Source of all values: a machine-learned model estimating the named method's output, not calculations or measurements. Some random noise has been added.

Surrogate r2SCAN relaxed film-substrate work of separation for a layer of Rh(001) on a substrate of HfO2(001) (tetragonal zirconia structure) with 3/4 ML of C sandwiched between them (remark: not checked against measurements): about 0.5 J/m².
The surrogate r2SCAN+rVV10 value of the relaxed work of adhesion for Sn(100) deposited over C at an areal density of 12.4 nm^-2 on B-ended aluminium diboride-type ZrB2(0001) (remark: this method has passed no lab check, and failed one on pairs that react) is 1.16 J/m².
The surrogate r2SCAN+rVV10 data give the relaxed work of separation for Cu(111) on Ti-ended TiB2(0001) (aluminium diboride structure) with 1.3e15 F atoms per square centimetre trapped beneath the film (remark: this method has passed no lab check, and failed one on pairs that react) as 0.3 J/m2.
The table lists the surrogate r2SCAN+rVV10 film-substrate work of separation (including relaxation, with the impurity remaining on the surface where it is more stable) for an interface holding 5.7e14 Mn atoms per square centimetre between Ag(111) and VSi2(11-21) (C40 structure) (remark: this method has passed no lab check, and failed one on pairs that react) as 2.3 J/m².
If you need the relaxed separation energy per unit area for the In(101)/aluminium diboride-type ScB2(10-11) interface after the addition of 13.1 atoms/nm² of B (remark: this method has passed no lab check, and failed one on pairs that react), surrogate r2SCAN+rVV10 gives 1.6 J/m2.
The work of separation (relaxed, with the impurity staying on whichever surface gives the lower energy) obtained with surrogate r2SCAN+rVV10 for Sr-ended SrHfO3(010) (orthorhombic perovskite structure) covered first with 2.5 Cl atoms per square nanometre and then with Ag(111) (remark: this method failed a lab check: a work of adhesion's change between two substrates) is 0.49 J/m2.
When the Pd(111)-on-Hf-ended orthorhombic perovskite-type SrHfO3(101) interface carrying a sheet density of 1.1e15 Cl atoms per cm² (remark: not checked against measurements) is treated with surrogate r2SCAN, the work of separation (relaxed separated slabs minus the joined interface, per unit area, with the impurity on its preferred side) is about 0.4 J/m2.
System: CoAl(110) bonded to rhombohedral MoB2-type MoB2(10-14) with a sheet density of 1.4e15 Cl atoms per cm² in between (remark: this method has passed no lab check, and failed one on pairs that react); functional: surrogate r2SCAN+rVV10; relaxed work of separation (impurity left on the energetically preferred surface): 2.4 J/m2.
For reference, the surrogate r2SCAN interfacial work of separation for the interface between In(101) and Al-ended 211 MAX-type Ti2AlN(0001) containing S at 1.29 monolayer coverage (remark: not checked against measurements) is 1.07 J/m².
Result for Ta-ended Ta2B(001) (CuAl2 structure) covered first with Ti impurities at 2.0e14 cm⁻² and then with Sc(0001) (remark: not checked against measurements), surrogate r2SCAN level, relaxed interfacial work of separation: 3.5 J/m2.
For C54-type TiSi2(001) covered first with 1.4e15 atoms/cm² of F and then with Sb(0001) (remark: this method has passed no lab check, and failed one on pairs that react), the work of separation (relaxed, with the impurity staying on whichever surface gives the lower energy) at the surrogate r2SCAN+rVV10 level of theory is about 0.5 J/m².
In this work, the relaxed work of separation (cost per unit area of detaching the film, with the impurity on the more favourable face) for the Sr(111)/TaN-ended Ta2N(-12-11) (ε-Fe2N structure) junction incorporating Mg at 2.00 monolayer coverage (remark: this method has passed no lab check, and failed one on pairs that react) at the surrogate r2SCAN+rVV10 level is 1.46 J/m².
